Estimates, from a fitted model

# ML-estimated thermal conductivity [W/(cm K)]; ML-estimated enthalpy of formation ΔH_f [eV/atom]; ML-estimated melting point T_m [K]
Cu3KLiMo4O16 = 0.0192 -1.79 1200
V0.9Cu0.1O2 = 0.0350 -2.33 1400
LuRhBi = 0.073 -0.79 1600
Cl2CuSSb = 0.0095 -0.65 660
Ge0.99Ti0.02Te0.2Se0.8 = 0.0084 -0.27 840
Zn0.86Be0.14Se = 0.0469 -0.88 1600
Sm2Si3Pb6O15 = 0.0110 -2.39 1400
Cs2Hg2Se3 = 0.00352 -0.83 880
TlAg9S5 = 0.00219 -0.14 990
KAg5Se3 = 0.00250 -0.37 1100
La1.4Nd0.6Pd2O5 = 0.0256 -2.43 1800
Zn3Tl2S4 = 0.0122 -0.74 1200
Bi3Rh = 0.062 -0.16 840
Al2GeS6Sr = 0.0109 -1.33 1300
CdCu2S2 = 0.0101 -0.45 1300
LiY0.99Er0.01F4 (I41/a) = 0.056 -4.06 1100
GdGeNi4 = 0.156 -0.49 1600
Zr1.12Ir0.98Sb0.81Si0.09 (F-43m) = 0.051 -0.99 2100
As3CaCo3Mg2Sb2 = 0.0427 -0.53 1300
RbS11Sb7 = 0.0091 -0.40 820
CuCr0.8Sn1.2S4 = 0.0124 -0.62 1200
Br4Hf = 0.0090 -1.58 680
Cs2F8LuY = 0.0160 -3.97 1300
Ba3I0.4Al1.6Si2 = 0.0125 -0.61 1300